# Learned estimates of DFT results for real and hypothetical materials

With ML-DFT-r2SCAN, we obtain for a Ta2SiC(100) slab (I4/mcm) a surface energy of 2.30 J m⁻².
With ML-HSE06 + spin-orbit coupling, we obtain for the Cd0.8125Zn0.1875Se/Al0.5In0.5As heterojunction, coherently strained to (001)-oriented InP (remark: this method failed a lab check) a band offset CBM(In0.5Al0.5As) − CBM(Zn0.1875Cd0.8125Se) of 0.53 eV.
Calculations on NdAu2P (Cmcm) with ML-DFT-r2SCAN yield an ω_p of 3.64 eV.
With ML-r2SCAN+rVV10 with HSE06 band edges, we obtain for R-3 BaSnF6(11-20) on Fm-3m CaF2(110) a band offset VBM(BaSnF6) − VBM(CaF2) of -0.97 eV.
With ML-HSE06 + spin-orbit coupling, we obtain for In0.4375Ga0.5625As0.4375Sb0.5625/In0.8125Ga0.1875As0.0625P0.9375 on InAs(001) (remark: this method failed a lab check) a band offset VBM(In0.4375Ga0.5625As0.4375Sb0.5625) − VBM(In0.8125Ga0.1875As0.0625P0.9375) of 0.55 eV.
Calculations on LaMg3Pd (P21/m) with ML-DFT-r2SCAN yield a K_0 of 48.6 GPa.
Calculations on a B_Si center in SiSeO (Cmmm) with ML-DFT-HSE06 (remark: further charges may be stable) yield an acceptor ionization energy (0/-) of 0.95 eV.
With an ML model of the study of a defect (r2SCAN+rVV10, against HSE06's band edges), we obtain for an O_Te center in GaTe (C2/m) (remark: further charges may be stable) a defect formation energy at mid-gap under the most favorable growth conditions of 1.30 eV.
With ML-r2SCAN+rVV10, we obtain for Li(O2)F (Imma) a K_0 of 33.3 GPa.
With ML-DFT-r2SCAN, we obtain for Ta3Sb on amorphous HfO2 (remark: a learned potential made the glass) a work of adhesion W_ad for rigid separation of 1.01 J m⁻².
With ML-r2SCAN with hybrid band edges, we obtain for amorphous thulium oxide/germanium (remark: a learned potential made the glass; this method failed a lab check; 4f levels left out) an electron tunneling barrier of 2.61 eV.
Calculations on a Hf2Si(103) slab (I4/mmm) with ML-DFT-r2SCAN yield a vacuum work function of 4.20 eV.
With ML-DFT-r2SCAN, we obtain for a neutral Ti vacancy in Ti5Si3Tc3Ge6 (P63mc) (Ti-rich) an E_form of 2.56 eV.
Calculations on melt-quenched amorphous TiO2–SiO2–ZrO2 (48 mol% TiO2, 47 mol% SiO2, 5 mol% ZrO2) with ML-r2SCAN with HSE06's shift (remark: a learned potential made the glass; this method failed a lab check) yield a predicted optical band gap E_g from the Tauc plot of 4.47 eV.
With ML-DFT-HSE06, we obtain for a SrSnF6(10-14) slab (R-3m) (from the bulk band edges) a VBM depth below vacuum of 11.01 eV.
Calculations on a dilute Zn solute in Ir (Fm-3m) with ML-DFT-r2SCAN yield an enthalpy of solution from the pure element of -0.20 eV.